Estimated by a model fitted to DFT

| crystal | theory | remark | work of interfacial separation [J m⁻²] |
|---|---|---|---|
| Th3P4(110)/cubic GeTe(100) | surrogate r2SCAN+rVV10 | - | 1.02 |
| hexagonal La(0001)/YScO3(100) | surrogate r2SCAN+rVV10 | this method failed a lab check: work of separation | 1.62 |
| GeSb2Te4(0001)/KPrS2(0001) | surrogate r2SCAN+rVV10 | - | 0.3 |
| Y3Ge5(001)/ErMg(110) | surrogate r2SCAN+rVV10 | - | 2.26 |
| Pnma Ni3B(010) on Pnma NiGe(011) | surrogate r2SCAN+rVV10 | - | 3.71 |
| LaCd(100)/PrHg(110) | surrogate r2SCAN+rVV10 | - | 1.71 |
| VIr3(100)/Ni2In3(0001) | surrogate r2SCAN+rVV10 | - | 3.45 |
| Pm-3n V3Ge(111) on Fm-3m Ag(111) | surrogate r2SCAN+rVV10 | - | 2.49 |
| Cu2CdSiTe4(110)/PbF2(110) | surrogate r2SCAN+rVV10 | - | 0.47 |
| NbGa3(112)/ScNbO4(110) | surrogate r2SCAN+rVV10 | this method failed a lab check: work of separation | 0.94 |
| Nb2GaC(10-10)/Li3Sb(110) | surrogate r2SCAN+rVV10 | this method failed a lab check: work of separation | 1.18 |
| Fm-3m CeO2(110) on R-3m TlBiS2(10-14) | surrogate r2SCAN+rVV10 | - | 0.69 |